ML estimates

| formula | space group | method | largest harvesting figure [GPa] |
|---|---|---|---|
| LaYO2(CN2) | P3m1 | ML-r2SCAN | 0.31 |
| NbTe2O8 | Cm | ML-r2SCAN+U and HSE06 | 7.96 |